Machine-learning estimates, not calculations

Compound, Method, Remark, Work of separation [J/m²]
Rh (111)/Al-terminated Ti2AlC (0001) interface, ML-r2SCAN+rVV10, "this method has passed no lab check, and failed one on pairs that react", 5.03